Surrogate-model predictions

[ML-r2SCAN+rVV10] Pa(110)/CaF₂(111) (remark: this method failed a lab check: work of separation): work of separation = 0.8 J/m²
[ML-r2SCAN+rVV10] NbFeSb(110)/Cu₂O(110): work of separation = 2.3 J/m²